Estimates, from a fitted model

Columns: ML-estimated band gap [eV]; ML-estimated thermal conductivity k [W/m·K]; ML-estimated shear modulus [gigapascals]; ML-estimated average volume per atom [Å³ per atom]; ML-estimated highest optical mode frequency [meV]
Al$_{0.1}$Ga$_{0.9}$N 3.5 32.0 114 11.42 91
CuBi$_{0.5}$Sb$_{0.5}$P$_2$Se$_6$ 1.3 1.24 13.1 24.7 57
Cl$_3$Cs$_7$HfO$_4$ 3.9 0.59 10.2 30.7 57
ILa$_2$O$_9$P$_2$ 5.2 2.41 38.8 14.91 140
InCuSe$_{1.65}$S$_{0.35}$ 1.0 2.69 22.4 23.7 38
AlLiO$_{12}$Ta$_4$ 4.4 2.82 80 11.29 120
LiZn3TiSe4 2.1 1.95 19.9 22.3 47
Ga$_{0.65}$Al$_{1.35}$Se$_3$ 2.8 1.43 22.3 24.6 50
Cl$_3$Na$_{15}$P$_4$S$_{16}$ 3.6 0.96 12.4 22.2 76
Cs$_6$SeI$_{2.4}$Cl$_{1.6}$ 4.0 0.482 6.9 45.2 17
GeLaNaS$_4$ 3.3 1.28 16.9 24.3 52
SrCd2Cl6 5.6 1.04 10.9 26.4 30
Al$_2$In$_2$PSb$_3$ 1.2 3.76 28.2 28.8 48
Br$_8$Cs$_3$ISb$_2$ 2.4 0.272 7.4 39.0 26
Cr$_3$B$_7$Cl$_{0.9}$O$_{13}$F$_{0.1}$ 3.9 8.1 95 9.20 160
CsSn1.9Pb0.1Br5 3.2 0.357 7.6 34.5 22
CsS$_6$Tm 2.4 0.93 13.0 26.2 62
I$_6$K$_4$Pb 3.2 0.419 6.0 42.7 16
Sb$_{1.96}$Ni$_{0.04}$S$_3$ 1.6 1.15 16.0 24.2 41
monoclinic BH$_3$N$_2$ [P2$_1$/c] 5.6 5.4 13.0 8.52 480
Al$_{0.95}$Ga$_{0.05}$Sb$_{0.34}$As$_{0.66}$ 1.7 14.0 38.0 24.7 47
Y$_{0.02}$In$_{1.98}$O$_3$ 3.4 9.9 64 12.85 80
trigonal SrZn$_2$Sb$_{1.92}$As$_{0.08}$ [P$\bar{3}$m1] 0.23 1.85 18.4 27.0 23
PbAlO2Br 4.0 1.46 22.9 19.17 100
Ru$_2$S$_5$Sn 0.57 5.0 43.3 17.95 51
orthorhombic Ba$_3$GaS$_{3.76}$O$_{0.24}$Cl [Pnma] 3.7 0.94 22.7 26.9 56
Al$_{12}$C$_{10}$Ge 2.3 12.5 108 11.48 110
CdCsErS$_3$ 3.2 1.10 18.0 27.7 39
Cu$_2$H$_2$Ni$_3$O$_4$ 1.6 3.43 42.2 9.19 190
Mg$_{0.68}$Cd$_{0.32}$Br$_2$ 5.1 1.28 11.4 27.3 34
AgSe$_2$Y 1.9 1.00 23.6 24.8 24
Cr$_3$LaN$_4$O$_{12}$ 2.6 2.18 30.8 12.11 160